Q: What does ML-r2SCAN+rVV10 with HSE06 band edges give for 1L-WSSe (Se side down) on a Co(10-10) electrode (remark: this method failed a lab check)?
A: The electron barrier is 0.85 eV.

Task: estimate the ML-r2SCAN+rVV10 with HSE06 band edges result for 1L-BiOBr on an Al(111) electrode (remark: this method failed a lab check).
Answer: electron barrier -0.36 eV

Q: What does ML-r2SCAN+rVV10 with HSE06 band edges give for 1L-WSSe (S side down) on a CoSi2(110) electrode (remark: this method failed a lab check)?
A: The electron barrier is 0.58 eV.

Task: estimate the ML-r2SCAN+rVV10 with HSE06 band edges result for 1L-BiOBr on a Cu(100) electrode (remark: this method failed a lab check).
Answer: electron barrier -0.51 eV

Task: estimate the ML-r2SCAN+rVV10 with HSE06 band edges result for 1L-GaSe on a PtTe electrode (remark: this method failed a lab check).
Answer: electron barrier 1.36 eV

Task: estimate the ML-r2SCAN+rVV10 with HSE06 band edges result for monolayer InSe on Mo(110) (remark: this method failed a lab check).
Answer: electron barrier 1.00 eV

Q: What does ML-r2SCAN+rVV10 with HSE06 band edges give for monolayer BiOCl on Pd(110) (remark: this method failed a lab check)?
A: The electron barrier is 0.01 eV.

Task: estimate the ML-r2SCAN+rVV10 with HSE06 band edges result for 1L-MoSi2N4 on an IrO2(110) electrode (remark: this method failed a lab check).
Answer: electron barrier 1.63 eV

Task: estimate the ML-r2SCAN+rVV10 with HSE06 band edges result for monolayer phosphorene on Pt3Sn(111) (remark: this method failed a lab check).
Answer: electron barrier 0.44 eV

Q: What does ML-r2SCAN+rVV10 with HSE06 band edges give for 1L-ZrS2 on a TaN(110) electrode (remark: this method failed a lab check)?
A: The electron barrier is 0.40 eV.

Task: estimate the ML-r2SCAN+rVV10 with HSE06 band edges result for 1L-SnSe2 on a Mo(111) electrode (remark: this method failed a lab check).
Answer: electron barrier 0.34 eV

Q: What does ML-r2SCAN+rVV10 with HSE06 band edges give for 1L-GeSe on a Ni(100) electrode (remark: this method failed a lab check)?
A: The electron barrier is 0.80 eV.

Task: estimate the ML-r2SCAN+rVV10 with HSE06 band edges result for 1L-MoSe2 on a W(100) electrode (remark: this method failed a lab check).
Answer: electron barrier 0.77 eV

Task: estimate the ML-r2SCAN+rVV10 with HSE06 band edges result for 1L-MoTe2 on a graphite electrode (remark: this method failed a lab check).
Answer: electron barrier 0.85 eV

Task: estimate the ML-r2SCAN+rVV10 with HSE06 band edges result for monolayer GaSe on Pd(110) (remark: this method failed a lab check).
Answer: electron barrier 1.19 eV

Task: estimate the ML-r2SCAN+rVV10 with HSE06 band edges result for 1L-PtTe2 on a 1T-TaS2 electrode (remark: this method failed a lab check).
Answer: electron barrier 0.84 eV